Machine-learning estimates for possibly hypothetical materials (not calculations)

## NbCr2 on top of ZnSe (001)
ML-DFT-r2SCAN results
interface energy per unit area: 0.84 J/m²

## CaCdTe2 (space group P-421m), vacancy-mediated Cd self-diffusion, ion charge: 1, path: the easiest
ML-r2SCAN on a learned potential's paths results
activation barrier for hopping: 0.86 eV

## Ba2In2O5 (100)/PbTe (100) interface
ML-r2SCAN+rVV10 results
remark: this method failed a lab check
work of separation W_sep: 1.36 J/m²

## Ag2Ga2SeTe3 (space group C2), absolute temperature 300 K
ML-DFT-r2SCAN results
κ_lat without phonon-isotope scattering: 1.10 W m⁻¹ K⁻¹

## non-crystalline AsSbSe (atomic ratio As:Sb:Se = 22:17:61)
an ML model of a learned potential results
density ρ: 4.66 g/cm³

## Ta (110)/ML Bi2Se3 contact
ML-r2SCAN+rVV10 with HSE06 band edges results
remark: this method failed a lab check
Schottky barrier height for electrons: -0.37 eV

## Si0.4375Ge0.5625/Si0.96875Sn0.03125 on Si(110)
ML-HSE06 + spin-orbit coupling results
remark: this method failed a lab check
conduction band step from Si0.4375Ge0.5625 to Si0.96875Sn0.03125: -0.14 eV

## Li4SbNb3S12 (space group P1)
ML-DFT-HSE06 results
remark: without LO-TO splitting
highest phonon wavenumber at q = 0 (without LO–TO splitting): 475 cm-1

## VGe (space group P213)
ML-DFT-r2SCAN results
direction-averaged coefficient of linear thermal expansion (CLTE) at 300 K: 12.3 10⁻⁶/K

## GaAs (111)A/BaSnO3 (100) interface
ML-r2SCAN+rVV10 results
remark: this method failed a lab check
work of separation W_sep: 1.47 J/m²

## Ca2V2O7 (100)/WC (10-10) interface
ML-r2SCAN+rVV10 results
remark: this method failed a lab check
work of separation W_sep: 0.87 J/m²

## K2MgZnF6 (space group P4/mmm)
ML-DFT-r2SCAN results
electron band mass: 0.55 m₀